Within ML-r²SCAN, the Al1 Cr1 Cu2 Hf2 Ir2(112) surface [P-4m2, no. 115] is found to have a surface energy of 2.0 J/m².